To the reader: each result here is what a machine-learned model estimates the named functional would give, not a calculation or measurement. Some random noise has been added.

Turning to F at a site normally held by Ge paired with Ni at an interstitial site at nearest-neighbour distance in SiGe, the surrogate HSE06 neutral-pair binding energy amounts to about 2.52 eV.
System: one Li atom in an interstitial position with the Ta-on-Si substitution as its nearest neighbour in silicon; functional: surrogate HSE06; neutral-pair binding energy (positive when the pair is more stable than its separate neutral parts): 1.1 eV.
For the binding energy (separated minus paired, all defects neutral) for the nearest-neighbour configuration of an interstitial Zr atom and a single C interstitial in SiGe, ordered as zinc blende (the real alloy is random), the surrogate HSE06 value is 2.04 eV.
The neutral binding energy (referenced to the two isolated neutral defects, positive if pairing is favoured) for the 1NN complex of the In-on-Ge substitution with Zr at a site normally held by Ge in SiGe, according to surrogate HSE06, is 0.9 eV.
Q: What is the surrogate HSE06 pair binding energy for one N atom adsorbed on the sheet and one Sc atom adsorbed on the sheet in adjacent positions in the monolayer MoTe2 lattice (remark: all defects neutral)? A: 1.7 eV.
Question: For the nearest-neighbour pair of a single P atom replacing Mo and substitutional As on the S site in monolayer MoS2, what is the complex binding energy (sum of the two neutral formation energies minus that of the neutral pair) in surrogate HSE06? Answer: about 1.1 eV.
For the pair stabilization energy (energy saved by combining two neutral defects into a neutral complex) of a complex of a single vanadium atom replacing W and C occupying one Se site at nearest-neighbour separation in bulk 2H-WSe2, surrogate HSE06 yields 0.55 eV.
In the case of an interface between NbAl3 and Si(111) containing a single C interstitial (remark: an idealized interface), the minimum segregation energy (interface minus semiconductor interior, at the most favourable site) from surrogate r2SCAN is -3.0 eV.
Note on one Ta atom in an interstitial position placed at the Ni3Sb (relaxed from COD 1537947)-on-Si(001) interface (remark: an idealized interface): best-site segregation energy (interface minus semiconductor interior) with surrogate r2SCAN is -2.17 eV.
Estimated relaxed work of adhesion for a film of Co(0001) on ZrO2(-111) (baddeleyite structure) with 9.0 atoms/nm² of Si at the interface (remark: this method failed a lab check: a work of adhesion's change between two substrates) (surrogate r2SCAN+rVV10): about 1.3 J/m2.
For a system consisting of the defect in germanium made by adding interstitial F to the vacancy-dopant cluster Ga4V, the surrogate HSE06 sequential binding energy (energy with which the preformed neutral cluster holds one further neutral interstitial) is 2.9 eV.
When the C49-TiSi2 (C49)/Ge(110) heterointerface hosting an interstitial B atom (remark: an idealized interface) is treated with surrogate r2SCAN, the dopant segregation energy (positive if the dopant prefers the semiconductor interior to every interface site) is about -3.48 eV.
